Surrogate-model predictions

Compound & Theory & Remark & W_sep [J/m²] \\
\hline
film of Na2O(110) on KPrO2(10-14) & ML-r²SCAN+rVV10 & - & 0.78 \\
film of PdCoO2(01-15) on NbRh3(100) & ML-r²SCAN+rVV10 & - & 3.86 \\
film of TaB(111) on SrSn(010) & ML-r²SCAN+rVV10 & - & 1.45 \\
R-3 Mo3Te4(10-11) on Fm-3m SrO(100) & ML-r²SCAN+rVV10 & this method failed a lab check: work of separation & 0.61 \\
film of Y2C(0001) on Al(100) & ML-r²SCAN+rVV10 & - & 2.46 \\
Ta(110) on MgTiO3(10−14) (ilmenite structure) & ML-r²SCAN+rVV10 & this method failed a lab check: a work of adhesion's change between two substrates & 1.98 \\
film of PrMg(110) on TaC(100) & ML-r²SCAN+rVV10 & - & 2.22 \\
film of Ca(100) on LaCuOSe(101) & ML-r²SCAN+rVV10 & this method failed a lab check: work of separation & 1.6 \\
Rh(111) bonded to ε-TaN-type TaN(11−20) & ML-r²SCAN+rVV10 & this method has passed no lab check, and failed one on pairs that react & 2.95 \\
film of LaPd3(100) on Sn(110) & ML-r²SCAN+rVV10 & - & 2.88 \\
film of hexagonal Co(10-11) on WB2(0001) & ML-r²SCAN+rVV10 & - & 5.33 \\
film of YB2(11-20) on Sr2TiO4(001) & ML-r²SCAN+rVV10 & this method failed a lab check: work of separation & 1.58 \\
film of Na(100) on Nb3Te(100) & ML-r²SCAN+rVV10 & - & 1.11 \\
film of TiSi(001) on BP(111)B & ML-r²SCAN+rVV10 & this method failed a lab check: work of separation & 2.2 \\
film of Ni3Sn4(001) on Cr(100) & ML-r²SCAN+rVV10 & - & 3.5 \\
I41/amd YSi2(101) on Pnma CuSbS2(001) & ML-r²SCAN+rVV10 & this method failed a lab check: work of separation & 1.41 \\
Ca(111) bonded to NbN(110) & ML-r²SCAN+rVV10 & this method has passed no lab check, and failed one on pairs that react & 2.93 \\
film of Tl(10-11) on RbAlF4(100) & ML-r²SCAN+rVV10 & this method failed a lab check: work of separation & 0.3 \\
P63/mmc Ru(10-11) on Pm-3m LuMg(111) & ML-r²SCAN+rVV10 & - & 3.96 \\
film of Sr3V2O8(01-15) on CuInSe2(101) & ML-r²SCAN+rVV10 & - & 0.64 \\
film of V3Sn(100) on Nb3Ge(100) & ML-r²SCAN+rVV10 & - & 4.69 \\
film of TbMg(111) on β-Co(111) & ML-r²SCAN+rVV10 & - & 2.98 \\
Pt(001) bonded to B-terminated Ta2B(001) & ML-r²SCAN+rVV10 & this method has passed no lab check, and failed one on pairs that react & 5.28 \\
I4/mmm La2BiO2(101) on P6/mmm YSi2(11-20) & ML-r²SCAN+rVV10 & - & 1.24 \\